Neural-network predictions (not first-principles results).

At the ML-r²SCAN level, the Pd2InSn2(101) surface (P4/mbm) shows a vacuum work function of 4.4 eV.
According to ML-r²SCAN, the Zr3Si8C7(30-2) surface (C2/m) has a vacuum work function of 4.2 eV.
At the ML-r²SCAN level, the HfZrCuZn(100) surface (P4mm) shows a vacuum work function of 4.0 eV.
According to ML-r²SCAN, the Sc2OsC(110) surface (P4/mbm) has a vacuum work function of 3.6 eV.